Values estimated by a neural network for known or invented materials (not simulated directly):

| compound | method | density [g/cm³] |
|---|---|---|
| melt-quenched amorphous silicon aluminum oxynitride (Si0.61Al0.39O1.018N0.525) | an ML model of a learned potential | 2.74 |
| amorphous Si18Te18N64 | an ML model of a learned potential | 3.96 |
| melt-quenched amorphous Se0.77Ge0.23 | an ML model of a learned potential | 3.92 |
| melt-quenched amorphous Si0.49Sr0.4Y0.11Ox | an ML model of a learned potential | 3.63 |
| melt-quenched amorphous Se0.65As0.3Si0.05 | an ML model of a learned potential | 4.05 |
| melt-quenched amorphous Si0.55Ta0.34Y0.11Ox | an ML model of a learned potential | 4.24 |
| melt-quenched amorphous As0.37Te0.33Si0.15Sb0.15 | an ML model of a learned potential | 4.96 |
| amorphous Y63Si30Ta7 oxynitride with 26% N | an ML model of a learned potential | 4.87 |
| melt-quenched amorphous aluminum silicon strontium oxynitride (Al0.5Si0.41Sr0.09O0.936N0.482) | an ML model of a learned potential | 3.02 |
| amorphous Ti58As32Al10 oxide | an ML model of a learned potential | 3.91 |
| amorphous As26Ge17Te47Se10 | an ML model of a learned potential | 5.05 |
| melt-quenched amorphous Sb0.76As0.24 | an ML model of a learned potential | 5.73 |
| melt-quenched amorphous Si0.43Ti0.3Mg0.27Ox | an ML model of a learned potential | 2.97 |
| melt-quenched amorphous Sr0.34La0.32Ta0.19Si0.15Ox | an ML model of a learned potential | 5.51 |
| melt-quenched amorphous S0.41Ge0.23Ga0.19As0.17 | an ML model of a learned potential | 3.84 |
| melt-quenched amorphous S0.62Ge0.2As0.11Te0.07 | an ML model of a learned potential | 2.84 |